# Learned estimates of DFT results for real and hypothetical materials (not first-principles results)

formula; theory; remark; density [g/cm³]
melt-quenched amorphous 66.7HfO2·27.5MgO·5.8Al2O3; ML-r2SCAN+rVV10; a learned potential made the glass; 7.7
melt-quenched amorphous Hf0.67Si0.33O0.8N0.8; ML-r2SCAN+rVV10; a learned potential made the glass; 7.9
melt-quenched amorphous 28.2In2O3·55.1ZnO·16.7SnO2; ML-r2SCAN+rVV10; a learned potential made the glass; 6.4
melt-quenched amorphous Ge14Te5Se81; ML-r2SCAN+rVV10; a learned potential made the glass; 4.3
melt-quenched amorphous 62In2O3·38Bi2O3; ML-r2SCAN+rVV10; a learned potential made the glass; 7.5
a-Fe56W25B19; ML-r2SCAN; a learned potential made the glass; 11.3
melt-quenched amorphous Zn27Si39Se34; ML-r2SCAN+rVV10; a learned potential made the glass; 4.0
melt-quenched amorphous 85.6ZnO·7Ga2O3·7.5WO3; ML-r2SCAN+rVV10; a learned potential made the glass; 5.7
melt-quenched amorphous Ag60Te35S5; ML-r2SCAN+rVV10; a learned potential made the glass; 7.8
melt-quenched amorphous 86GeO2·14SrO; ML-r2SCAN+rVV10; a learned potential made the glass; 4.1
melt-quenched amorphous 50.6TiO2·37.1GeO2·12.4Nb2O5; ML-r2SCAN+rVV10; a learned potential made the glass; 4.0
melt-quenched amorphous 75TiO2·18HfO2·7SiO2; ML-r2SCAN+rVV10; a learned potential made the glass; 4.9
melt-quenched amorphous 68.1SnO2·27.2ZnO·4.7In2O3; ML-r2SCAN+rVV10; a learned potential made the glass; 6.5
melt-quenched amorphous 57.5Nb2O5·28.3GeO2·14.2TiO2; ML-r2SCAN+rVV10; a learned potential made the glass; 4.1
amorphous Fe62B15Hf23; ML-r2SCAN; a learned potential made the glass; 9.9
melt-quenched amorphous In17Sb37Te28Se18; ML-r2SCAN+rVV10; a learned potential made the glass; 5.9
amorphous Na80Ni11Si9 oxide; ML-r2SCAN+rVV10; a learned potential made the glass; 3.1
Si₀.₅₉B₀.₄₁O₀.₇₇N₀.₆₈ glass; ML-r2SCAN+rVV10; a learned potential made the glass; 2.4
melt-quenched amorphous 54ZnO·46HfO2; ML-r2SCAN+rVV10; a learned potential made the glass; 7.8
melt-quenched amorphous Sb29Te59Se12; ML-r2SCAN+rVV10; a learned potential made the glass; 5.8
melt-quenched amorphous 60.7SiO2·34.6GeO2·4.7Al2O3; ML-r2SCAN+rVV10; a learned potential made the glass; 2.7
amorphous Si73Al24Mg3 oxide; ML-r2SCAN+rVV10; a learned potential made the glass; 2.4
melt-quenched amorphous Al0.81Ta0.19O0.644N0.697; ML-r2SCAN+rVV10; a learned potential made the glass; 4.8
melt-quenched amorphous 68.5SnO2·22.8ZrO2·8.7In2O3; ML-r2SCAN+rVV10; a learned potential made the glass; 6.4